Estimated by a model fitted to DFT

- baddeleyite (zirconia), C-N pair (C_Zr–N_O): ML-estimated HSE06 hybrid DFT binding energy for (C_Zr–N_O)[-] formed from C_Zr[0] + N_O[-] (energy cost of separating the pair) 0.97 eV
- monoclinic hafnium oxide (space group P2_1/c), Sc-Si pair (Sc_Hf–Si_Hf): ML-HSE06 hybrid DFT binding energy for (Sc_Hf–Si_Hf)[2+] formed from Sc_Hf[+] + Si_Hf[+] (energy cost of separating the pair) 0.48 eV
- 4H-SiC (space group P63mc), Be on C's site next to P on Si's site: ML-predicted HSE06 hybrid DFT binding energy for (Be_C–P_Si)[+] formed from Be_C[0] + P_Si[+] (energy cost of separating the pair) 1.21 eV